Compound	Method	Remark	Density ρ [g cm⁻³]
melt-quenched amorphous Ni$_{42}$Y$_{47}$Zr$_{11}$	ML-r²SCAN	a learned potential made the glass	5.95
glassy Se$_{72}$Si$_{13}$Te$_{15}$	ML-r2SCAN+rVV10	a learned potential made the glass	4.18
amorphous Ba47Ga31Sn14Zn8 oxide	ML-r2SCAN+rVV10	a learned potential made the glass	5.49
melt-quenched amorphous B$_{11}$Ni$_{67}$Zr$_{22}$	ML-r²SCAN	a learned potential made the glass	8.12
amorphous Ta2O5–HfO2–Al2O3 (36.4 mol% Ta2O5, 57.1 mol% HfO2, 6.4 mol% Al2O3)	ML-r2SCAN+rVV10	a learned potential made the glass	8.05
amorphous Bi53P47 oxide	ML-r2SCAN+rVV10	a learned potential made the glass	6.19
glassy Sn$_{0.49}$Zn$_{0.24}$Ba$_{0.19}$Si$_{0.08}$O$_{1.57}$	ML-r2SCAN+rVV10	a learned potential made the glass	5.78
glassy Ge$_{18}$Se$_{27}$Te$_{55}$	ML-r2SCAN+rVV10	a learned potential made the glass	5.08
glassy Zr$_{0.43}$Ge$_{0.33}$Sn$_{0.24}$O$_{2}$	ML-r2SCAN+rVV10	a learned potential made the glass	5.32
glassy Te$_{0.6}$Ga$_{0.2}$Sr$_{0.2}$O$_{1.7}$	ML-r2SCAN+rVV10	a learned potential made the glass	5.21
glassy Si$_{0.74}$Mg$_{0.09}$Ca$_{0.09}$B$_{0.08}$O$_{1.78}$	ML-r2SCAN+rVV10	a learned potential made the glass	2.37
amorphous Hf56La28Sr8Si8 oxide	ML-r2SCAN+rVV10	a learned potential made the glass	7.50
amorphous Al59Ba28Ge9Sr4 oxynitride with 34% N	ML-r2SCAN+rVV10	a learned potential made the glass	4.19
amorphous Ge45In8Se47	ML-r2SCAN+rVV10	a learned potential made the glass	5.02
glassy Sc$_{0.52}$Hf$_{0.24}$Si$_{0.18}$Ti$_{0.06}$O$_{1.74}$	ML-r2SCAN+rVV10	a learned potential made the glass	5.04
glassy As$_{19}$P$_{7}$Te$_{74}$	ML-r2SCAN+rVV10	a learned potential made the glass	5.43